{"compound": "rhombohedral intermetallic Y2Ir3Zn", "space_group": "R-3m", "system": "Zn_i migration, path: the easiest", "method": "ML-r2SCAN on a learned potential's paths", "activation energy for migration [eV]": 0.6}
{"compound": "monoclinic AgCd2F6 (silver cadmium fluoride)", "space_group": "C2/m", "system": "Ag vacancy migration, path: the easiest", "method": "ML-r2SCAN on a learned potential's paths", "activation energy for migration [eV]": 1.2}
{"compound": "AcMg2Sc8BrO3", "space_group": "P-43m", "system": "Br migration by the interstitial mechanism, path: the easiest", "method": "ML-r2SCAN+rVV10 on a learned potential's paths", "activation energy for migration [eV]": 1.1}
{"compound": "cubic intermetallic RhPdAgSn", "space_group": "F-43m", "system": "Pd vacancy migration, path: the easiest", "method": "ML-r2SCAN on a learned potential's paths", "activation energy for migration [eV]": 1.1}